Learned estimates of DFT results for materials that may not exist (not first-principles results)

1. amorphous Al38Sn35In19Ga8 oxide: ML-DFT (r2SCAN) (remark: a learned potential made the glass) static dielectric constant ε_0 12.6
2. film of PdAs2 on Ga2AsSb (001): ML-r2SCAN with HSE06 band edges (remark: this method failed a lab check) n-type Schottky barrier height 0.31 eV